Q: What does ML-r2SCAN+rVV10 give for CsBaBi2O6 (space group Fm-3m)?
A: The K_0 is 127 GPa.